| Compound | Method | Energy per unit area to separate the interface into unrelaxed slabs [J m⁻²] |
|---|---|---|
| Hf(10-10)/ML ZrS2 | ML-r2SCAN+rVV10 | 3.3 |
| Ta(110)/ML ZrSe2 | ML-r2SCAN+rVV10 | 2.3 |
| Sc(10-10)/ML BiOBr | ML-r2SCAN+rVV10 | 2.2 |
| Bi(01-12)/ML BiOBr | ML-r2SCAN+rVV10 | 0.3 |
| PdBi2/ML GeSe | ML-r2SCAN+rVV10 | 0.4 |
| Ta2Se/ML GeSe | ML-r2SCAN+rVV10 | 0.4 |
| TaN(100)/ML MoSSe (S side down) | ML-r2SCAN+rVV10 | 1.8 |
| monolayer Bi2Te3 on Ru(10-10) | ML-r2SCAN+rVV10 | 3.3 |
| monolayer ZrS3 on TiTe2 | ML-r2SCAN+rVV10 | 0.3 |
| Cu(111)/ML MoSe2 | ML-r2SCAN+rVV10 | 0.9 |
| monolayer BiOCl on Pt3Sn(111) | ML-r2SCAN+rVV10 | 0.3 |
| Tl(10-10)/ML phosphorene | ML-r2SCAN+rVV10 | 0.5 |
| Ir(111)/ML WS2 | ML-r2SCAN+rVV10 | 1.2 |
| Ru(11-20)/ML WSi2N4 | ML-r2SCAN+rVV10 | 0.9 |
| VS2/ML ZrS2 | ML-r2SCAN+rVV10 | 0.3 |
| ZrTe2/ML TiS3 | ML-r2SCAN+rVV10 | 0.3 |
| monolayer Sb2Te3 on MoSi2(110) | ML-r2SCAN+rVV10 | 1.2 |
| PdBi2/ML SnS2 | ML-r2SCAN+rVV10 | 0.4 |
| Cd(0001)/ML MoSSe (S side down) | ML-r2SCAN+rVV10 | 0.5 |
| Ag(111)/ML ZrNCl | ML-r2SCAN+rVV10 | 0.4 |
| monolayer PdS2 on Pt(111) | ML-r2SCAN+rVV10 | 1.5 |
| HfTe2/ML Sb2Te3 | ML-r2SCAN+rVV10 | 0.2 |
| Bi(0001)/ML antimonene | ML-r2SCAN+rVV10 | 0.3 |
| Au(110)/ML Bi2Te3 | ML-r2SCAN+rVV10 | 0.9 |
| Au(111)/ML MoSSe (Se side down) | ML-r2SCAN+rVV10 | 0.6 |
| Ga(010)/ML GaTe | ML-r2SCAN+rVV10 | 0.4 |
| NiAl(110)/ML MoSe2 | ML-r2SCAN+rVV10 | 0.7 |
| monolayer h-BN on HfTe2 | ML-r2SCAN+rVV10 | 0.2 |
| monolayer PtTe2 on TiS2 | ML-r2SCAN+rVV10 | 0.3 |
| monolayer HfS2 on Ta2Se | ML-r2SCAN+rVV10 | 0.4 |
| NbSe2/ML PdS2 | ML-r2SCAN+rVV10 | 0.3 |
| Pt(100)/ML GeSe | ML-r2SCAN+rVV10 | 3.0 |